KLiCeS3 (P21/m), pair of Ce_Li and Li_Ce antisite defects, charge: 0 | ML-r2SCAN+rVV10 | formation energy of a close antisite pair: 1.94 eV
Pnma Sb2S3(100) on I-42d ZnGeAs2(110) | ML-r2SCAN+rVV10 with HSE06 band edges | valence-band offset (Sb2S3 minus ZnGeAs2): -1.26 eV
Zr2WRe3 (R-3m), (11-23) surface | ML-r2SCAN meta-GGA | surface energy γ: 3.04 J m⁻²
Nb3Sn(110) (Pm-3n)/LuN(100) (Fm-3m) | ML-r2SCAN+rVV10 with HSE06 band edges (remark: this method failed a lab check) | electron Schottky barrier: -0.14 eV
Ca4Al2N (I4/mmm) | ML-r2SCAN+rVV10 | incompressibility: 47.7 GPa
NaY2AgS4 (Imma), migration of the Na interstitial, ion charge: 2, path: the easiest | ML-HSE06 on a learned potential's paths | barrier height for migration: 0.37 eV
Co2SnTe (Pmn21), (110) facet | an ML model of the study of adsorption in HSE06+D4 (starting from r2SCAN+rVV10's structures) | hydrogen adsorption energy E_ads at the HSE06-D4 level: -0.72 eV
nickel iodate (Pa-3) | ML-r2SCAN+U and HSE06 | static relative permittivity: 7.5
a-Si0.83Ca0.17O1.052N0.518 | ML-r2SCAN+rVV10 (remark: a learned potential made the glass) | density: 2.68 g/cm³
BaSiB2Se6 (P1), (010) facet | ML-r2SCAN+rVV10 | surface energy γ: 0.49 J m⁻²
SrTe2Cu (P42/m), pair of Te_Sr and Sr_Te antisite defects, charge: 0 | ML-r2SCAN meta-GGA | formation energy of a close antisite pair: 2.68 eV
Li2PbZrF8 (I-4) | ML-PBE0 (remark: without LO-TO splitting) | highest optical phonon frequency at Γ: 529 cm⁻¹
Ac2Ir2O7 (Fd-3m) | ML-HSE06 hybrid DFT | predicted band gap: 0.05 eV
body-centered tetragonal indium, yttrium dissolved at low concentration | ML-r2SCAN meta-GGA | solution enthalpy referenced to the pure solute element: -1.50 eV
CoAl6Si2 (P-62m) | ML-r2SCAN meta-GGA | incompressibility: 107 GPa
silver dichromate (P-1), neutral Ag vacancy (V_Ag), Ag-rich | ML-r2SCAN meta-GGA | formation energy: 1.59 eV
Ba8Hf7GeO24 (R-3m) | ML-r2SCAN meta-GGA | static relative permittivity: 33.9
Ba2Ag2HfSe5 (C2/m), neutral Ag vacancy (V_Ag), Ag-rich | ML-r2SCAN+rVV10 | formation energy: 0.27 eV
Ra2BaNb2O8 (C2/c) | ML-r2SCAN meta-GGA | clamped-ion dielectric permittivity ε(∞): 3.48
Ga4As3S (I4/mmm), (105) facet | ML-r2SCAN+rVV10 | surface energy γ: 0.56 J m⁻²
La8ZrO4N3 (R-3m) | ML-r2SCAN meta-GGA | predicted band gap: 0.00 eV
Ag(110) (Fm-3m)/RuAs2(001) (Pnnm) interface | ML-r2SCAN+rVV10 (remark: this method failed a lab check) | work of separation: 2.03 J m⁻²
Sr3La5Al2W3N15 (P-1) | ML-HSE06 hybrid DFT | clamped-ion dielectric permittivity ε(∞): 5.83
Cu3VSe4(100) (P-43m)/As2Te3(100) (C2/m) interface | ML-r2SCAN+rVV10 (remark: this method failed a lab check) | work of separation: 0.51 J m⁻²
GaPSb (Sb content 43.75%)–InAlAs (In content 75%) heterointerface on GaAs(001) | ML-HSE06+SOC (remark: this method failed a lab check) | valence-band offset (GaP0.5625Sb0.4375 minus In0.75Al0.25As): 0.19 eV
ThNi2(10-10) (P6/mmm)/BaTiO3(010) (Amm2) interface, fit 3 | ML-r2SCAN+rVV10 (remark: this method failed a lab check) | work of separation: 2.04 J m⁻²
Zn9Pd6Ru2Au2 (Im-3m) | ML-r2SCAN meta-GGA | unscreened plasma frequency: 4.54 eV
a-(GeO2)0.75(TiO2)0.19(BaO)0.06 | ML-r2SCAN meta-GGA (remark: a learned potential made the glass) | static relative permittivity: 8.3
Sc6Zn23P (Fm-3m), pair of Sc_Zn and Zn_Sc antisite defects, charge: 0 | ML-r2SCAN meta-GGA | formation energy of a close antisite pair: 2.20 eV
Pr2NiO4 (P42/ncm) | ML-r2SCAN+U | m_e*: 0.79 m_0
Cd4Te3S (Pmm2), In substitutional on Cd (In_Cd) | ML-r2SCAN+rVV10 with HSE06 band edges (remark: further charges may be stable) | ε(0/-1) − E_v: 1.50 eV
InGaN (In content 18.75%)–Mg0.125Cd0.125Zn0.75O heterointerface on HgO(0001) | ML-HSE06+SOC (remark: this method failed a lab check) | conduction-band offset (Mg0.125Cd0.125Zn0.75O minus In0.1875Ga0.8125N): 0.04 eV